# Predictions of a model fitted to DFT for known or invented materials

1. amorphous In0.82Sn0.11Ge0.07O1.59: ML-r²SCAN (remark: a learned potential made the glass) low-frequency dielectric constant 16
2. Ga3W on top of a-HfO2: ML-r²SCAN (remark: a learned potential made the glass; this method failed a lab check) metal gate effective work function 3.9 eV
3. Ba2Co(SO3)3 (space group No. 2): ML-r2SCAN+U predicted band gap 3.2 eV
4. TiScSi (010) (space group No. 43): ML-r²SCAN vacuum work function 3.5 eV
5. tetragonal molybdenum dioxide (100) contact to AlGaAs2(100) [zincblende (110)]: ML-r2SCAN+rVV10 with HSE06 band edges (remark: this method failed a lab check) ΦBn 1.3 eV
6. Mg8ZnGaPd4 (001) (space group No. 129): ML-r²SCAN vacuum work function 3.8 eV
7. Ru7Co4Ga (space group No. 12): ML-r²SCAN G 122 GPa
8. In0.875Al0.125As0.1875P0.8125/aluminum antimonide grown on InP(110): ML-HSE06 with spin–orbit coupling (remark: this method failed a lab check) VBM of the first layer relative to the second layer -0.9 eV
9. Mg2Al5InAg2Te12 (space group No. 12), V_Ag center: ML-HSE (remark: further charges may be stable) (0/-) charge transition level above the VBM 0.1 eV
10. amorphous Si0.78La0.22O1.89: ML-r²SCAN (remark: a learned potential made the glass) predicted band gap including tail states 4.5 eV
11. interface between MgAu and zinc oxide (10-10): ML-r²SCAN interfacial energy σ -1.6 J/m^2
12. Ge2B2O7 (space group No. 12): ML-r2SCANh static k value 11
13. Al0.375Ga0.625P/GaAs0.875P0.125 on GaP(001): ML-HSE06 with spin–orbit coupling (remark: this method failed a lab check) CBM of the second layer relative to the first layer 0.2 eV
14. La2SrSiO6 (space group No. 14), V_Si⁰ center, Si-rich: ML-r2SCAN+U defect formation energy 12.4 eV
15. Co2FePaO6 (space group No. 146): ML-r2SCAN+U (remark: without LO-TO splitting) highest optical phonon frequency at Γ 678 cm-1
16. Pb2Se3S (102) (space group No. 2), from the bulk band edges: ML-r2SCAN+rVV10 VBM depth below vacuum 5.0 eV